Calcium vacancy (V_Ca) diffusion in Ca2Pd7S8O8 (#117) (ion charge: 2, path: the easiest) was studied in ML-HSE06 on a learned potential's paths, where its diffusion barrier equals 1.63 eV.
Within ML-r2SCAN+U on a learned potential's paths, Ce migration by the vacancy mechanism in CeNi2Fe(PO4)3 (Imma) (charge: 2, path: the easiest) is found to have a diffusion barrier of 2.62 eV.